ML estimates for known or invented materials

| Crystal | Method | Remark | Barrier height ΦBn [eV] |
|---|---|---|---|
| Zn (0001)/single-layer GaS | ML-r²SCAN+rVV10 with HSE06 band edges | this method failed a lab check | 0.64 |
| PtTe/single-layer ZrS3 | ML-r²SCAN+rVV10 with HSE06 band edges | this method failed a lab check | 0.26 |